Machine-learning estimates, not calculations

| formula | theory | remark | ideal work of separation (W_sep) [J/m2] |
|---|---|---|---|
| cubic Mo3Ge(111)/orthorhombic CaSO4(100) | ML-predicted r²SCAN+rVV10 | this method failed a lab check: work of separation | 0.81 |
| tetragonal Y2Ge2O7(001)/tetragonal K2PdCl4(001) | ML-predicted r²SCAN+rVV10 | - | 1.02 |
| R-3m MoB2(10-14) on Pnma BaCl2(001) | ML-predicted r²SCAN+rVV10 | this method failed a lab check: work of separation | 0.83 |
| cubic FeNi3(100)/orthorhombic Sr3SiO(100) | ML-predicted r²SCAN+rVV10 | this method failed a lab check: work of separation | 1.32 |
| tetragonal Rb2CaH4(001)/orthorhombic PtGeSe(010) | ML-predicted r²SCAN+rVV10 | - | 0.32 |
| tetragonal W5Si3(101)/cubic Fe(110) | ML-predicted r²SCAN+rVV10 | - | 4.8 |
| cubic TiC(100)/cubic ErAs(100) | ML-predicted r²SCAN+rVV10 | - | 1.17 |
| P63/mmc Ru(0001) on Fd-3m Ge(110) | ML-predicted r²SCAN+rVV10 | this method failed a lab check: work of separation | 3.43 |